The numbers that follow are not calculations or measurements: all are machine-learned estimates of what the specified method would give. Some random noise has been added.

With estimated HSE06, the defect-defect binding energy for a single P atom replacing O and a single Cl interstitial side by side in TiO2 (P42/mnm) (remark: all defects neutral) is 3.07 eV.
Result for a layer of Al(111) on a substrate of Zr-ended ZrB2(0001) (aluminium diboride structure) with a sheet density of 3.3e14 H atoms per cm² sandwiched between them (remark: not checked against measurements), estimated r2SCAN level, relaxed adhesion energy (work per area to split the interface, minimized over which surface keeps the impurity): about 2.8 J/m2.
For the relaxed separation work (lower of the values for leaving the impurity on the film or on the substrate) for Sb(0001) in contact with TaN-ended TaN(11-21) (ε-TaN structure) across an interface containing an amount of Mn equivalent to 2.11 ML (remark: this method has passed no lab check, and failed one on pairs that react), the estimated r2SCAN+rVV10 value is 3.2 J/m2.
Entry for Sn substituting for Si at the interface of SiGe(110) with an overlayer of TaB (relaxed from COD 2310099) (remark: an idealized interface): estimated r2SCAN interfacial segregation energy (energy at the preferred interface site, taking the semiconductor interior as zero) = 0.2 eV.
Applied to the Al interstitial attached to a vacant site bordered by four S in substitutional positions in germanium (remark: all defects neutral), estimated HSE06 gives the binding energy of the added interstitial as 2.72 eV.
In estimated HSE06, the binding energy (cost of moving the two defects far apart, all species neutral) associated with the W interstitial immediately neighbouring Se occupying one Ge site in Ge (Fd-3m) is 0.74 eV.
For the Cu-on-Si substitution in the first coordination shell of the Hf interstitial in silicon, the estimated HSE06 pair dissociation energy (energy needed to split the neutral pair into isolated neutral defects) is 2.6 eV.
Evaluating the solute segregation energy (energy with the dopant at its preferred interface site less that with it in the semiconductor) for the Mo interstitial at the junction of Pd and Si(001) (remark: an idealized interface) with estimated r2SCAN gives -2.1 eV.
In estimated r2SCAN, the bulk-to-interface segregation energy associated with the YGa6 (relaxed from COD 1523759)/SiGe(001) interface with the Ag_i defect (remark: an idealized interface) is about -1.6 eV.
What does estimated r2SCAN give for the interface segregation energy of the Li interstitial at the buried interface of amorphous Si0.9Ge0.1O2-covered Si(001) (remark: an idealized interface; a learned potential made the glass)? about -3.2 eV.
With exchange and correlation described by estimated r2SCAN, the interfacial segregation energy (energy at the preferred interface site, taking the semiconductor interior as zero) for a substitutional Sn atom at the boundary between Ge(001) and a film of amorphous Lu0.8Nb0.2O1.7 (remark: an idealized interface; a learned potential made the glass) is -0.2 eV.
If you need the segregation energy (minimum dopant energy over interface sites minus its energy within the semiconductor) for the C interstitial at the interface of amorphous SiO2 on Si(001) (remark: an idealized interface; a learned potential made the glass), estimated r2SCAN gives -1.4 eV.
For the segregation energy (dopant energy at the best interface site minus that inside the semiconductor) of Se substituting for Ge at the interface between CaSi and Ge(001) (remark: an idealized interface), estimated r2SCAN yields about -4.67 eV.
Density functional theory with estimated r2SCAN puts the interface segregation energy (referenced to the dopant inside the semiconductor, negative if the best interface site attracts it) for one Bi atom in place of a host Si atom located at the Si(001)/Ni3Sb boundary (remark: an idealized interface) at -1.1 eV.
For the defect in silicon made by adding an interstitial Ru atom to a dopant-vacancy complex of composition Sb2V, we find the estimated HSE06 capture energy (drop in energy on adding one neutral interstitial to the neutral cluster) to be 2.90 eV.
With estimated HSE06, the neutral-pair binding energy (positive when the pair is more stable than its separate neutral parts) for SiGe (F-43m) containing a single Ta atom replacing Si and Cd at a site normally held by Ge as nearest neighbours is 1.4 eV.
